At the ML-r²SCAN+rVV10 level, monoclinic Cs<sub>2</sub>TiIn<sub>2</sub>Se<sub>6</sub> in C2/m, monoclinic shows an electron effective mass of 1.48 electron masses. At the ML-r2SCAN meta-GGA level, amorphous Ti58Hf22Mg20 oxide (remark: a learned potential made the glass) shows a static dielectric constant of 23.3. At the ML-r2SCAN meta-GGA level, an isolated V solute atom in cubic Fe (iron) in Im-3m, cubic shows a heat of solution from its element of -0.42 eV. At the ML-r2SCAN meta-GGA level, the (10-11) facet of hexagonal Al (aluminum) in P6<sub>3</sub>/mmc, hexagonal shows an adsorption energy of N by r2SCAN of -1.37 eV. At the ML-r2SCAN meta-GGA level, amorphous Sb87Ta13 oxynitride with 14% N (remark: a learned potential made the glass) shows a predicted gap with tail states of 2.35 eV. According to ML-r2SCAN meta-GGA, a neutral missing titanium atom in orthorhombic ZrTiSi in Pnma, orthorhombic (Ti-rich) has a formation energy of 2.88 eV. At the ML-r2SCAN meta-GGA level, tetragonal ordered BeSi<sub>0.875</sub>Sn<sub>0.125</sub>AsP in P-42m, tetragonal shows a mean linear thermal expansion at 300 K of 4.9 ppm/K. According to ML-HSE06 hybrid DFT, F on Te's site in MgTe2 in Pa-3 (remark: further charges may be stable) has a transition level above valence band (+1/0) of 0.14 eV.